P<sub>i</sub> in orthorhombic Mg1 P2 [Pna2<sub>1</sub>] was studied in ML-r2SCAN with HSE06 band edges (remark: further charges may be stable), where its (+1/0) defect level above the top of the valence band equals 0.8 eV.

Within ML-r2SCAN on a learned potential's paths, Na migration by the vacancy mechanism in Na3NbO4 [I-43m] (charge: 1, path: the easiest) is found to have a migration barrier of 0.5 eV.

tetragonal Fe1 Hf1 Zn4 [P4/mmm] was studied in ML-r2SCAN, where its ħω_p equals 4.1 eV.

Within ML-r2SCAN+rVV10, Li2CuTe [R-3m] is found to have an estimated bandgap of 0.0 eV.

monoclinic Hg8 Rh1 S4 Te8 Zn3 [Cm] was studied in ML-r2SCAN+rVV10, where its modulus of rigidity (G) equals 15 GPa.

W<sub>Ge</sub> in cubic Ge1 Ru1 [P2<sub>1</sub>3] (in the growth that favours it most) was studied in ML-r2SCAN with HSE06 band edges (remark: further charges may be stable), where its midgap formation energy equals 2.6 eV.

Within ML-r2SCAN with HSE06 band edges, Y<sub>S</sub> in normal spinel magnesium indium sulfide (in the growth that favours it most) (remark: further charges may be stable) is found to have a midgap formation energy of 2.5 eV.

cubic Ce1 O8 Th3 [Pm-3m] was studied in ML-r2SCAN, where its estimated bandgap equals 2.2 eV.

monoclinic As4 Mg3 Pd7 [C2/m] was studied in ML-r2SCAN, where its E<sub>form</sub> equals -0.5 eV atom⁻¹.

orthorhombic Cu6 Li1 Pd1 Ta1 W3 [Imm2] was studied in ML-r2SCAN, where its bulk modulus equals 201 GPa.

Hf2Sc6Zn3Cu [R3] was studied in ML-r2SCAN, where its direction-averaged coefficient of linear thermal expansion (CLTE) at 300 K equals 11 ppm/°C.

the Ta<sub>3</sub>CrSe<sub>8</sub> bilayer was studied in ML-r2SCAN+rVV10 (remark: this method failed a lab check), where its reversible work of separation per unit interface area equals 0.35 J m⁻².